Neural-network predictions for real and hypothetical materials.

| Formula | Theory | Remark | Formation energy [eV/atom] |
|---|---|---|---|
| glassy Fe80Al4B16 | ML-r²SCAN | a learned potential made the glass | 0.03 |
| (SiO2)0.714(ZrO2)0.205(Y2O3)0.081 glass | ML-r²SCAN+rVV10 | a learned potential made the glass | -3.21 |
| Ni26Hf10B64 glass | ML-r²SCAN | a learned potential made the glass | -0.20 |
| (SiO2)0.84(CaO)0.096(Y2O3)0.043(Na2O)0.021 glass | ML-r²SCAN+rVV10 | a learned potential made the glass | -3.06 |
| amorphous In39P37Y13Hf11 oxide | ML-r²SCAN+rVV10 | a learned potential made the glass | -2.63 |
| glassy Co48Fe24Ta15Nb13 | ML-r²SCAN | a learned potential made the glass | 0.07 |
| amorphous P83Y17 oxide | ML-r²SCAN+rVV10 | a learned potential made the glass | -2.57 |
| amorphous B87H13 at 2.746 g/cm³ | ML-r²SCAN+rVV10 | a learned potential made the glass | 0.26 |
| (La2O3)0.791(MgO)0.182(Nb2O5)0.027 glass | ML-r²SCAN+rVV10 | a learned potential made the glass | -3.57 |
| amorphous B24Te48Se28 | ML-r²SCAN+rVV10 | a learned potential made the glass | -0.08 |
| Si0.73B0.1Y0.09Al0.08O1.356N0.339 glass | ML-r²SCAN+rVV10 | a learned potential made the glass | -2.58 |
| Ge26As8Se66 glass | ML-r²SCAN+rVV10 | a learned potential made the glass | -0.16 |